These calculated values have been blurred a little, so none is exact

Formula, System, Functional, Location of ε(+2/+1) above the valence band edge [eV]
ferroelectric orthorhombic HfO2, Al on the Hf site paired with Ta on the Hf site, approximate HSE06, 0.29